Estimated by a model fitted to DFT

We ran surrogate r2SCAN+rVV10 on the Nb5Ge3 (211)/PbS (111) interface (remark: this method failed a lab check: work of separation) and found that its work of interfacial separation is 1.4 J/m2. When Fm-3m YH2(110) on R-3c InF3(0001) is calculated with surrogate r2SCAN+rVV10 (remark: this method failed a lab check: work of separation), the work of interfacial separation is 2.2 J/m2. We ran surrogate r2SCAN+rVV10 on Ga(010) on Si3N4(10−10) (β-silicon nitride structure) (remark: this method failed its lab check) and found that its work of separation (WoS) is 1.8 J/m2. When the ScAl3 (111)/YPt3 (111) interface is calculated with surrogate r2SCAN+rVV10, the work of interfacial separation is 3.9 J/m2. We ran surrogate r2SCAN+rVV10 on Pm-3m VIr3(111) on Fm-3m Pd(100) and found that its work of interfacial separation is 4.4 J/m2. We ran surrogate r2SCAN+rVV10 on the YB4 (110)/Co2MnSi (111) interface and found that its work of interfacial separation is 4.1 J/m2. We ran surrogate r2SCAN+rVV10 on the Lu2WO6 (100)/HfO2 (011) [Pbca] interface and found that its work of interfacial separation is 2.1 J/m2. When the TaSi2 (0001)/ErAs (100) interface is calculated with surrogate r2SCAN+rVV10, the work of interfacial separation is 2.1 J/m2.